## a-(WO3)0.466(Al2O3)0.227(HfO2)0.307
ML-r2SCAN+rVV10 results
remark: a learned potential made the glass
ρ: 5.85 g/cm³

## monoclinic NaGdP2O7 in P21
ML-DFT (r2SCAN) results
remark: without LO-TO splitting
highest phonon wavenumber at q = 0 (without LO–TO splitting): 1212 1/cm

## crystalline V3IrN4 in contact with amorphous HfSiO4, with 2 interfacial O atoms per nm²
ML-DFT (r2SCAN) results
remark: a learned potential made the glass
work of adhesion W_ad for rigid separation: 1.77 J/m2

## amorphous Ge23As9Si14Se54
ML-r2SCAN+D3 results
remark: a learned potential made the glass
formation energy per atom (ΔE_f): -0.20 eV/atom

## monoclinic BiGaO3 in C2/c, (20-1) slab
ML-DFT (r2SCAN) results
surface energy γ: 0.77 J/m2

## tetragonal Y2MoO6 in P-421m
ML-r2SCAN+U results
formation energy from the elements: -3.14 eV/atom

## Ga7B3 in C2/m, (40-1) surface
ML-DFT (r2SCAN) results
E_vac − E_F: 4.26 eV

## a-(Al2O3)0.905(MgO)0.057(HfO2)0.038
ML-r2SCAN+rVV10 results
remark: a learned potential made the glass
E: 162 GPa

## cubic ZrMo2(110)/cubic LiCl(100) interface
ML-r2SCAN+rVV10 with HSE06 band edges results
remark: this method failed a lab check
electron barrier height: 2.91 eV

## orthorhombic FrReO4 in Pnma, (011) slab
ML-DFT (r2SCAN) results
surface energy γ: 0.16 J/m2

## crystalline Ta3Mo in contact with amorphous ZrO2
ML-DFT (r2SCAN) results
remark: a learned potential made the glass; this method failed a lab check
EWF: 3.72 eV

## AgWZnF6 in P-31c
ML-DFT (r2SCAN) results
hole mass: 10.4 mₑ

## cubic Ba2MnUO6 in Fm-3m, at a temperature of 300 K
ML-r2SCAN+U results
isotope-pure lattice thermal conductivity (LTC): 3.5 W m-1 K-1

## cubic Cu6TaNbSe8 in F-43m
ML-DFT (r2SCAN) results
optical permittivity ε_opt: 6.68

## triclinic N16H12CdO2S in P-1
ML-r2SCAN+rVV10 results
hole mass: 10.4 mₑ

## rhombohedral germanium in R-3m, dilute Al impurity
ML-r2SCAN+rVV10 results
heat of solution with respect to the pure elemental solute: 0.40 eV

## 2L-ZnCa3Br2(OH)6
ML-r2SCAN+rVV10 results
remark: this method failed a lab check
W_sep: 0.438 J/m2

## MgGa4Al7Sb3O24 in P2/m
ML-DFT (r2SCAN) results
static dielectric constant κ: 12.9

## orthorhombic SrTiN2 in Pmc21
ML-r2SCAN+rVV10 results
shear modulus of elasticity: 42.2 GPa

## Re3Al on amorphous ZrO2
ML-DFT (r2SCAN) results
remark: a learned potential made the glass
work of adhesion W_ad for rigid separation: 2.69 J/m2

## orthorhombic LuHfNbN4 in Cmc21, (130) slab
ML-DFT (r2SCAN) results
surface energy γ: 1.56 J/m2

## cubic Ho2Hf2O7 in Fd-3m, (211) slab
ML-DFT (r2SCAN) results
NH3 adsorption energy (r2SCAN): -1.85 eV

## monoclinic CaHgAl2GeSe3 in P21
ML-hybrid DFT (HSE06) results
formation energy from the elements: -0.88 eV/atom

## a-Y10Sb48Te42
ML-DFT (r2SCAN) results
remark: a learned potential made the glass
ε_s: 39.2

## cubic CdS2 in Pa-3, missing cadmium atom
ML-hybrid DFT (HSE06) results
remark: further charges may be stable
transition level ε(0/1−) measured from the VBM: 0.16 eV

## P63mc ZnO(11-20) on P-31m PbSb2O6(10-11)
ML-r2SCAN+rVV10 with HSE06 band edges results
band offset VBM(film) − VBM(substrate): 0.04 eV

## monoclinic Cs2HFe(CN)6 in P21/c, (10-1) slab, from the bulk band edges
ML-hybrid DFT (HSE06) results
VBM depth below vacuum: 7.97 eV

## monoclinic ZrTe3(001)/hexagonal BN(0001) interface
ML-r2SCAN+rVV10 with HSE06 band edges results
remark: this method failed a lab check
electron barrier height: 3.75 eV

## a-(SiO2)0.811(CaO)0.137(Ta2O5)0.053
ML-r2SCAN+rVV10 results
remark: a learned potential made the glass
ρ: 2.94 g/cm³

## tetragonal Ag2ZnGeTe4 in I-42m, neutral missing zinc atom, zinc chemical potential at its upper limit
ML-r2SCAN+rVV10 results
formation energy E_f: 1.35 eV

## In0.375Ga0.625As0.125P0.875/GaAs on GaAs(001)
ML-HSE06 + spin-orbit coupling results
remark: this method failed a lab check
band offset CBM(second layer) − CBM(first layer): -0.16 eV

## a-(La2O3)0.504(SiO2)0.31(ZrO2)0.14(Sc2O3)0.047
ML-r2SCAN with HSE06's shift results
remark: a learned potential made the glass; this method failed a lab check
predicted Tauc gap: 5.43 eV